compound & symmetry & method & static index of refraction (electronic only) \\
\hline
triclinic AuTa2Br12 & P-1, triclinic & ML-r²SCAN+rVV10 shifted to the HSE06 gap & 2.33 \\
monoclinic (Ti2H5N4)(NO3) & Cc, monoclinic & ML-r²SCAN+rVV10 shifted to the HSE06 gap & 2.09 \\